| Formula | Symmetry | Case | Method | Remark | Charge-state transition level (+1/0) referenced to the VBM [eV] |
|---|---|---|---|---|---|
| ordered Sc₀.₁₂₅Ga₀.₈₇₅N | Cm | Cr_Sc | ML-r2SCAN with HSE06 band edges | further charges may be stable | 2.6 |
| Gd₂O₃ | R-3c | Oᵢ | ML-DD-RSH-CAM | further charges may be stable | 1.4 |
| K2SnW6O21 | P-3 | O vacancy | ML-DD-RSH-CAM | further charges may be stable | 4.6 |
| ordered In₀.₅Ga₀.₅P | P-4m2 | Mn_Ga | ML-HSE | further charges may be stable | 0.0 |
| AlGaO₃ | R32 | Si_Ga | ML-HSE | further charges may be stable | 6.0 |
| CN₂Na₂ | I4/mmm | Va_N | ML-DD-RSH-CAM | further charges may be stable | 5.0 |
| As₂BaGa₂O₇ | P1 | Y_As | ML-r2SCAN with HSE06 band edges | further charges may be stable | 1.1 |
| Ba₂F₁₀Mg₃ | C2/m | O_F | ML-r2SCAN with HSE06 band edges | further charges may be stable | 1.8 |
| Fe(NO3)3 | P1 | O vacancy | ML-DD-RSH-CAM | further charges may be stable | 2.7 |
| As₃B₂K₃ | P2₁/m | Bᵢ | ML-HSE | further charges may be stable | 0.6 |
| AgGaO2 | R-3m | Nd on Ag's site | ML-r2SCAN with HSE06 band edges | further charges may be stable; 4f levels left out | 2.0 |
| ordered Zr₀.₅Ti₀.₅O₂ | P2/c | Al_Zr | ML-HSE | further charges may be stable | 0.7 |
| ordered Mg₀.₅Cd₀.₅GeAs₂ | I-4 | Mg-site vanadium | ML-HSE | further charges may be stable | 0.6 |
| As₄CdIn₄S | R3m | Br_S | ML-r2SCAN+rVV10 with HSE06 band edges | further charges may be stable | 0.5 |
| BeLiP | P4/nmm | Ce_Li | ML-r2SCAN with HSE06 band edges | further charges may be stable | 1.6 |
| Li2CuTaTe4 | P-42m | Li on Te's site | ML-r2SCAN+rVV10 with HSE06 band edges | further charges may be stable | 1.1 |